orthorhombic K2Bi(NH3)Br5 (#19); ML-r2SCAN shifted to the HSE06 gap; long-wavelength refractive index 1.94
orthorhombic Cs2PdO3 (#63); ML-r2SCAN+rVV10 shifted to the HSE06 gap; long-wavelength refractive index 2.06